Estimated by a model fitted to DFT

* cubic InP (space group F-43m), Ga_In-Ge_In complex: surrogate HSE06 binding energy (attraction positive) for Ga_In(0) + Ge_In(+1) → Ga_In–Ge_In(+1) -0.03 eV
* 2H-WSe2, Cl on Se's site next to interstitial Fe: estimated HSE06 binding energy (positive if they attract) (Cl_Se(0) + Fe_i(0) → Cl_Se–Fe_i(0)) 0.36 eV
* α-quartz GeO2 (space group P3121), first-neighbour pair formed by an extra H atom between lattice sites and a single Cu interstitial: ML-HSE06 binding energy when E_F lies at the conduction band's bottom 0.72 eV
* wurtzite GaN, missing Ga atom next to an extra, interstitial Cl atom: estimated HSE06 Fermi-level-dependent binding energy at the valence band's top 2.33 eV
* α-Al2O3, Li_Al-Mg_Al complex: surrogate HSE06 binding energy (positive if they attract) (Li_Al(-1) + Mg_Al(-1) → Li_Al–Mg_Al(-2)) -0.13 eV
* cuprite Cu2O, complex of one Na atom in place of a host Cu atom and Ba occupying one Cu site at nearest-neighbour separation: surrogate HSE06 equilibrium binding energy at the conduction band's bottom 0.16 eV
* 2H-MoS2 (space group P63/mmc), complex of F on the S site and Y substituting for Mo: ML-predicted HSE06 binding energy (positive if they attract) (Fermi level at mid-gap) 1.68 eV
* hexagonal La2O3 (space group P-3m1), complex of Se at an O site and a Sr_La substitution: estimated HSE06 binding energy (positive if they attract) (Fermi level at mid-gap) 0.21 eV
* SiGe, ordered as zinc blende (the real alloy is random), Be_Ge-Be_Si pair: ML-HSE06 binding energy associated with Be_Ge(-2) + Be_Si(-2) → Be_Ge–Be_Si(-4) -1.85 eV
* zinc-blende GaP (space group F-43m), Be atom occupying a Ga site paired with substitutional Te on the P sublattice: ML-estimated HSE06 energy gain upon Be_Ga(-1) + Te_P(+1) → Be_Ga–Te_P(0) 0.7 eV
* crystalline InGaZnO4, with Ga and Zn ordered in rows, Ca_Zn-O_i pair: estimated HSE06 binding energy with pair and constituents neutral 0.23 eV
* monoclinic HfO2 (space group P21/c), interstitial H immediately neighbouring a single Zr atom replacing Hf: ML-estimated HSE06 binding energy for all-neutral constituents 0.21 eV
* ZrSiO4 (space group I41/amd), Ti-on-Zr substitution immediately neighbouring an extra N atom between lattice sites: estimated HSE06 binding energy for all-neutral constituents 0.55 eV
* wurtzite AlN, Mn on Al's site next to P on Al's site: surrogate HSE06 fixed-charge binding energy (q = +3) -0.79 eV
* rutile SnO2 (space group P42/mnm), substitutional Sb on the Sn site and a single Ti atom replacing Sn side by side: ML-HSE06 stabilization energy of the pair in Sb_Sn(+1) + Ti_Sn(+1) → Sb_Sn–Ti_Sn(+2) -0.19 eV
* In0.5Ga0.5As, with In and Ga in alternate (001) planes (the real alloy is mostly random), complex of an Al atom occupying a Ga site and Sr substituting for Ga: ML-predicted HSE06 fixed-charge binding energy (q = -1) 0.03 eV
* diamond-cubic Ge, Al_Ge-O_Ge pair: ML-predicted HSE06 energy lowering upon pairing, Al_Ge(-1) + O_Ge(+2) → Al_Ge–O_Ge(+1) 1.57 eV
* cubic GaAs, nearest-neighbour configuration of a single Be interstitial and a single Cr interstitial: ML-estimated HSE06 binding energy of the neutral pair 0.81 eV
* diamond, P in place of one C atom next to interstitial H: surrogate HSE06 Fermi-level-dependent binding energy at mid-gap 0.21 eV
* MgO (space group Fm-3m), Li_Mg substitution beside Hf replacing a Mg atom: ML-HSE06 energy lowering upon pairing, Hf_Mg(+1) + Li_Mg(-1) → Hf_Mg–Li_Mg(0) 0.59 eV
* bulk hexagonal BN, substitutional Hf on the B site and substitutional Ga on the N site side by side: estimated HSE06 pair binding energy (Ga_N(+2) + Hf_B(+1) → Ga_N–Hf_B(+3)) 0.58 eV
* β-Si3N4, nearest-neighbour pair of Fe substituting for Si and Ca at a site normally held by Si: ML-estimated HSE06 binding energy (positive if they attract) (Ca_Si(-2) + Fe_Si(-1) → Ca_Si–Fe_Si(-3)) -0.92 eV
* monoclinic ZrO2, Na_i defect and C occupying one O site on neighbouring sites: ML-predicted HSE06 energy gain upon C_O(-2) + Na_i(+1) → C_O–Na_i(-1) 0.68 eV
* HfZrO4 (space group Pc), copper interstitial beside interstitial beryllium, an ordered alloy: ML-estimated HSE06 binding energy of the neutral pair 0.55 eV
* wurtzite ZnO (space group P63mc), C on O's site next to N on O's site: estimated HSE06 defect-pair binding energy for C_O(+2) + N_O(+1) → C_O–N_O(+3) 3.56 eV
* diamond cubic Si (space group Fd-3m), Cr_i defect as a nearest neighbour of Pd at a site normally held by Si: ML-estimated HSE06 neutral-state association energy 1.64 eV
* α-quartz SiO2, F_O-O_i complex: estimated HSE06 neutral-state association energy 4.67 eV
* tetragonal SrTiO3, Fe_Ti-Sn_Ti complex: estimated HSE06 pair binding energy for a Fermi level at the conduction band's bottom -0.1 eV
* 4H-SiC, nearest-neighbor pair of substitutional Ti on the Si sublattice and a Pd_Si substitution: ML-HSE06 complex binding energy, Pd_Si(-2) + Ti_Si(0) → Pd_Si–Ti_Si(-2) 0.17 eV
* litharge-type SnO, nearest-neighbour pair of one Cl atom in place of a host O atom and Y on the Sn sublattice: ML-HSE06 binding energy of the complex formed via Cl_O(+1) + Y_Sn(+1) → Cl_O–Y_Sn(+2) -0.28 eV
* rhombohedral perovskite LaAlO3, substitutional Sb on the La site directly beside the Cl_i defect: ML-HSE06 binding energy evaluated at the conduction band's bottom 0.59 eV
* bixbyite In2O3, As_In-Be_i complex: ML-predicted HSE06 energy gain upon As_In(0) + Be_i(+2) → As_In–Be_i(+2) 0.86 eV